Estimates for ideal, clean interfaces

crystal & theory & remark & interfacial work of separation [J/m²] \\
\hline
Os (0001)/Al$_{2}$O$_{3}$ (01$\bar{1}$2) (corundum structure) & ML-predicted r2SCAN+rVV10 & this method failed a lab check: a work of adhesion's change between two substrates & 1.5 \\
R-3 MgPdF6(0001) on R-3c CaCO3(10-14) & ML-predicted r2SCAN+rVV10 & - & 0.71 \\
Pb (001)/Ta-terminated TaN (0001) (ε-TaN structure) & ML-predicted r2SCAN+rVV10 & this method has passed no lab check, and failed one on pairs that react & 3.02 \\
rhombohedral Ni$_{3}$S$_{2}$ (10$\bar{1}$1)/tetragonal Sn (101) & ML-predicted r2SCAN+rVV10 & - & 1.08 \\
CsCl-type HoHg (110)/B2 ErMg (111) & ML-predicted r2SCAN+rVV10 & - & 2.17 \\
rutile IrO$_{2}$ (101)/tetragonal Zr$_{2}$Ni (110) & ML-predicted r2SCAN+rVV10 & - & 6.38 \\
tetragonal TiAl (001)/rhombohedral Bi$_{2}$GeTe$_{4}$ (0001) & ML-predicted r2SCAN+rVV10 & this method failed a lab check: work of separation & 2.55 \\
Pnnm PtGe2(010) on Pnma Sn2S3(001) & ML-predicted r2SCAN+rVV10 & this method failed a lab check: work of separation & 0.6 \\